Machine-learning estimates, not calculations

ML-predicted DFT-HSE06 run on baddeleyite-type hafnium oxide, P–Y complex (P_Hf–Y_Hf) finished: E_bind (positive = bound) for P_Hf^-1 + Y_Hf^-1 ⇌ (P_Hf-Y_Hf)^-2 = 0.08 eV
ML-estimated DFT-HSE06 run on 4H-silicon carbide (space group P63mc, #186), Se–vacancy complex (Se_C–V_C) finished: E_bind (positive = bound) for Se_C^+2 + V_C^+2 ⇌ (Se_C-V_C)^+4 = -1.1 eV